Formula, Symmetry, System, Theory, Remark, Energy of defect formation with the Fermi level at the gap centre [eV]
Mg2HfO4, "C2/m, no. 12", "substitutional aluminum on the hafnium site (Al_Hf), growth conditions giving the lowest defect formation energy", ML-r2SCAN with HSE06 band edges, further charges may be stable, 1.16